Every entry in this file is a machine-learned estimate of what the listed functional would return, not a calculated or measured result. Some random noise has been added.

Within ML-estimated r2SCAN, the film-substrate work of separation (including relaxation, with the impurity remaining on the surface where it is more stable) for the Mo(110)/TaN-ended ε-Fe2N-type Ta2N(10-11) boundary decorated with 1.4e15 B atoms per square centimetre (remark: not checked against measurements) comes to about 3.3 J/m².
ML-estimated r2SCAN predicts the relaxed adhesion energy (work per area to split the interface, minimized over which surface keeps the impurity) for the Ag(111)/B-ended HfB2(0001) (aluminium diboride structure) junction incorporating 5.0 atoms/nm² of Cl (remark: not checked against measurements) to be about 0.6 J/m².
Within the ML-estimated HSE06 approximation, the binding energy (cost of moving the two defects far apart, all species neutral) for a complex of C on the As sublattice and one N atom in place of a host As atom at nearest-neighbour separation in GaAs (F-43m) takes the value -0.3 eV.
For the separation energy per unit area (after relaxation, impurity kept on the side that minimizes the energy) for the RuAl(110)/orthorhombic perovskite-type SrHfO3(001) boundary decorated with an amount of O equivalent to 0.19 ML (remark: not checked against measurements), the ML-estimated r2SCAN value is about 1.1 J/m².
ML-estimated HSE06 sequential binding energy (energy with which the preformed neutral cluster holds one further neutral interstitial) for a single Cr interstitial held at a vacancy decorated with four Al on adjacent substitutional sites in Ge: about 2.42 eV.
In the ML-estimated HSE06 description of La occupying one Zr site as a nearest neighbour of substitutional Ge on the Hf site in HfZrO4, the defect binding energy (pair and separate parts all uncharged, positive means bound) is about 0.3 eV.
Using ML-estimated HSE06, we find that the complex binding energy (sum of the two neutral formation energies minus that of the neutral pair) for a defect pair in Si with the Co_i defect next to one Sb atom in place of a host Si atom is 0.50 eV.
The entry for an overlayer of Tl(0001) on delafossite-type PtCoO2(11-20) with a sheet density of 4.6e14 N atoms per cm² at the buried interface (remark: not checked against measurements) records the ML-estimated r2SCAN work of separation as 1.3 J/m².
